ML estimates:

We ran ML-r2SCAN+rVV10 on orthorhombic MgBeTe2 (Pmc2_1) and found that its conduction-band effective mass is 0.4 m_e.
When rhombohedral CuInF5 (R3) is calculated with ML-r2SCAN, the conduction-band effective mass is 15 m_e.
When Cs2RbTi2Cl8 (P213) is calculated with ML-r2SCAN+U+rVV10, the conduction-band effective mass is 20 m_e.
We ran ML-r2SCAN on tetragonal K3AlAgBiO6 (P4_2/mnm) and found that its conduction-band effective mass is 0.6 m_e.